Estimates for ideal, clean interfaces

Nb3B4(001) deposited on SrZnO2(101) by estimated r2SCAN+rVV10 (remark: this method failed a lab check: work of separation) => interfacial work of separation 2.66 J m-2
LiAlO2(100)–Bi(0001) interface by estimated r2SCAN+rVV10 (remark: this method failed a lab check: a work of adhesion's change between two substrates) => interfacial work of separation 0.26 J m-2
CoGa3(100) deposited on BaAgP(10-10) by estimated r2SCAN+rVV10 (remark: this method failed a lab check: work of separation) => interfacial work of separation 1.39 J m-2
Rb2O(111) deposited on BaZnOS(011) by estimated r2SCAN+rVV10 => interfacial work of separation 0.64 J m-2
W5Si3(100) deposited on TiGa3(101) by estimated r2SCAN+rVV10 => interfacial work of separation 2.86 J m-2
FePt(101) deposited on Bi2Te3(0001) by estimated r2SCAN+rVV10 (remark: this method failed a lab check: work of separation) => interfacial work of separation 1.05 J m-2
YF3(001)–Au(111) interface by estimated r2SCAN+rVV10 (remark: this method failed a lab check: a work of adhesion's change between two substrates) => interfacial work of separation 0.51 J m-2
SiC(110) [F-43m] deposited on cubic CdS(110) by estimated r2SCAN+rVV10 => interfacial work of separation 1.6 J m-2
SrSb2O6(11-20) deposited on Na3Sb(10-10) by estimated r2SCAN+rVV10 => interfacial work of separation 1.21 J m-2
Cu(110) deposited on VP(10-10) by estimated r2SCAN+rVV10 => interfacial work of separation 2.49 J m-2
Pm-3m YPd3(110) on Fm-3m VN(100) by estimated r2SCAN+rVV10 => interfacial work of separation 2.27 J m-2
PtGe(001) deposited on SrTiN2(001) by estimated r2SCAN+rVV10 (remark: this method failed a lab check: work of separation) => interfacial work of separation 1.42 J m-2
Re(10-11) deposited on Ru(0001) by estimated r2SCAN+rVV10 => interfacial work of separation 5.83 J m-2
polar orthorhombic hafnia-type ZrO2(110)–Sr(111) interface by estimated r2SCAN+rVV10 (remark: this method failed a lab check: a work of adhesion's change between two substrates) => interfacial work of separation 1.35 J m-2
YGa2(0001) deposited on MnAs(10-10) by estimated r2SCAN+rVV10 => interfacial work of separation 2.12 J m-2
Fm-3m Au(111) on Pna21 ZnCl2(110) by estimated r2SCAN+rVV10 (remark: this method failed a lab check: work of separation) => interfacial work of separation 0.49 J m-2